# Output of a DFT surrogate for possibly hypothetical materials

When the (110) La4AsSe3 surface in I4/mmm is calculated with ML-PBEsol, the WF is 2.4 eV.

When amorphous La65Al15Hf13Si7 oxynitride with 15% N is calculated with ML-r2SCAN+rVV10 (remark: a learned potential made the glass), the density (d) is 6.2 g cm⁻³.

When Zn0.375Cd0.625Se/In0.875Al0.125As0.6875P0.3125 (substrate: InP(001)) is calculated with ML-HSE06 + SOC (remark: this method failed a lab check), the valence band lineup (first layer measured from the second layer) is -0.7 eV.

We ran ML-r2SCAN on Ba2PdNa2 in C2/c and found that its plasma frequency ωp is 1.9 eV.

We ran ML-r2SCAN on SrY2Ga2O7 in I4/mmm and found that its incompressibility is 175 GPa.

When amorphous 75.8SrO·24.2Ga2O3 is calculated with ML-HSE06 (remark: a learned potential made the glass), the estimated electronic gap counting tail states is 4.2 eV.

When the (310) surface of ZnIn4NiRh3 in P4/m is calculated with ML-r2SCAN, the WF is 4.5 eV.

When a ZrB2/BAs (110) Schottky contact is calculated with ML-r2SCAN, the energy per unit interface area is 2.1 J m-2.

We ran ML-r2SCAN on amorphous 73.4SiO2·26.6Y2O3 (remark: a learned potential made the glass) and found that its per-atom formation energy is -3.3 eV/atom.

When the (101) PrCoGe surface in Pnma is calculated with ML-r2SCAN, the WF is 2.6 eV.

When amorphous Bi39Te61 is calculated with ML-r2SCAN (remark: a learned potential made the glass), the static dielectric constant is 36.

We ran ML-r2SCAN on a neutral titanium vacancy in TiCoSi in Pnma (μ_Ti at the Ti-rich limit) and found that its E_f is 3.8 eV.